Machine-learning estimates, not calculations

Compound & Theory & Remark & Ideal work of separation [J/m^2] \\
\hline
NbGa3(101) [I4/mmm] on top of Mo5Si3(101) [I4/mcm] & estimated r2SCAN+rVV10 & - & 3.92 \\
W2C(010) [Pbcn] on top of V5Si3(101) [I4/mcm] & estimated r2SCAN+rVV10 & - & 5.8 \\
NbRh3(111) [Pm-3m] on top of Zr3O(0001) [R-3c] & estimated r2SCAN+rVV10 & - & 5.04 \\
AgAlS2(101) [I-42d] on top of ZnSnP2(100) [I-42d] & estimated r2SCAN+rVV10 & - & 0.6 \\
CaO2H2(0001) [P-3m1] on top of CdSe(10-10) [P6_3mc] & estimated r2SCAN+rVV10 & - & 0.27 \\
Ac(111) [Fm-3m] on top of TlSbTe2(0001) [R-3m] & estimated r2SCAN+rVV10 & this method failed a lab check: work of separation & 1.28 \\
W5Si3(110) [I4/mcm] on top of GaF3(10-14) [R-3c] & estimated r2SCAN+rVV10 & this method failed a lab check: work of separation & 1.71 \\
YPt3(110) [Pm-3m] on top of Co(10-11) [P6_3/mmc] & estimated r2SCAN+rVV10 & - & 3.81 \\
TaMoN(001) [P4/nmm] on top of PdCoO2(0001) [R-3m] & estimated r2SCAN+rVV10 & - & 3.53 \\
LiZn(100) [Fd-3m] on top of FeNi3(111) [Pm-3m] & estimated r2SCAN+rVV10 & - & 2.8 \\
Ag(001) on TaC(001) (rock salt structure) & estimated r2SCAN+rVV10 & this method has passed no lab check, and failed one on pairs that react & 1.66 \\
MoO2(001) [P4_2/mnm] on top of FeAl6(111) [Cmcm] & estimated r2SCAN+rVV10 & - & 2.2 \\
Ta2N(10-10) [P-31m] on top of ZnPdF6(01-12) [R-3] & estimated r2SCAN+rVV10 & this method failed a lab check: work of separation & 5.72 \\
AuZn(111) [Pm-3m] on top of RbF(100) [Fm-3m] & estimated r2SCAN+rVV10 & this method failed a lab check: work of separation & 0.44 \\
Pt2Si(100) [I4/mmm] on top of KI(110) [Fm-3m] & estimated r2SCAN+rVV10 & this method failed a lab check: work of separation & 0.59 \\
Mo2C(010) [Pbcn] on top of WC(11-20) [P-6m2] & estimated r2SCAN+rVV10 & - & 5.66 \\
RuIn3(101) [P4_2/mnm] on top of KMgH3(110) [Pm-3m] & estimated r2SCAN+rVV10 & - & 1.23 \\
YGe(010) [Cmcm] on top of MgB2(10-11) [P6/mmm] & estimated r2SCAN+rVV10 & - & 2.32 \\
TaN(11-20) [P-62m] on top of CoSi2(110) [Fm-3m] & estimated r2SCAN+rVV10 & - & 2.34 \\
WP2(010) [Cmc2_1] on top of Ga2O3(10-11) [R-3c] & estimated r2SCAN+rVV10 & this method failed a lab check: work of separation & 1.45 \\
Im-3m Li(110) on Fm-3m Rb2SnCl6(110) & estimated r2SCAN+rVV10 & this method failed a lab check: work of separation & 1.51 \\
ZrB12(100) [Fm-3m] on top of ZnGeP2(100) [I-42d] & estimated r2SCAN+rVV10 & this method failed a lab check: work of separation & 1.9 \\
Cu3Au(100) [Pm-3m] on top of LaGa2(10-12) [P6/mmm] & estimated r2SCAN+rVV10 & - & 2.65 \\
Cu(100) [Fm-3m] on top of CaGa2As2(10-14) [R-3m] & estimated r2SCAN+rVV10 & this method failed a lab check: work of separation & 1.59 \\